Surrogate-model predictions for materials that may not exist.

* triclinic Cd<sub>2</sub>Si<sub>3</sub>Se<sub>4</sub>S<sub>4</sub> in P1: ML-r²SCAN, quasi-harmonic to first order r2SCAN-calculated average linear thermal expansivity at T = 300 K 9.2 ×10⁻⁶ K⁻¹
* cubic Sr<sub>6</sub>Fe<sub>23</sub> in Fm-3m: ML-r²SCAN, quasi-harmonic to first order r2SCAN-calculated average linear thermal expansivity at T = 300 K 14.2 ×10⁻⁶ K⁻¹
* AlTiBr2 in P4/mmm: ML-r²SCAN direction-averaged coefficient of linear thermal expansion (CLTE) at 300 K 22.3 ×10⁻⁶ K⁻¹
* monoclinic Co<sub>7</sub>Pt<sub>3</sub> in C2/m: ML-r²SCAN direction-averaged coefficient of linear thermal expansion (CLTE) at 300 K 11.0 ×10⁻⁶ K⁻¹
* orthorhombic perovskite calcium ruthenium trioxide: ML-r²SCAN direction-averaged coefficient of linear thermal expansion (CLTE) at 300 K 7.8 ×10⁻⁶ K⁻¹
* monoclinic Sc<sub>6</sub>Nb<sub>2</sub>C<sub>7</sub> in C2: ML-r²SCAN direction-averaged coefficient of linear thermal expansion (CLTE) at 300 K 6.8 ×10⁻⁶ K⁻¹
* orthorhombic Zn<sub>3</sub>Ga<sub>2</sub>S<sub>6</sub> in Iba2: ML-r²SCAN+rVV10, quasi-harmonic to first order r2SCAN-calculated average linear thermal expansivity at T = 300 K 7.5 ×10⁻⁶ K⁻¹
* orthorhombic CrAsOs in Pnma: ML-r²SCAN, quasi-harmonic to first order r2SCAN-calculated average linear thermal expansivity at T = 300 K 7.8 ×10⁻⁶ K⁻¹
* orthorhombic LaScO<sub>2</sub>Te in Cmcm: ML-r²SCAN, quasi-harmonic to first order r2SCAN-calculated average linear thermal expansivity at T = 300 K 10.9 ×10⁻⁶ K⁻¹
* triclinic Ba<sub>6</sub>Ca<sub>3</sub>B<sub>7</sub>P<sub>3</sub>O<sub>27</sub> in P-1: ML-r²SCAN+U direction-averaged coefficient of linear thermal expansion (CLTE) at 300 K 10.0 ×10⁻⁶ K⁻¹
* tetragonal CoMnGaSe<sub>4</sub> in P4<sub>1</sub>22: ML-r²SCAN+rVV10 direction-averaged coefficient of linear thermal expansion (CLTE) at 300 K 10.5 ×10⁻⁶ K⁻¹
* tetragonal La<sub>2</sub>MgGa<sub>10</sub> in I4/mmm: ML-r²SCAN+rVV10, quasi-harmonic to first order r2SCAN-calculated average linear thermal expansivity at T = 300 K 15.9 ×10⁻⁶ K⁻¹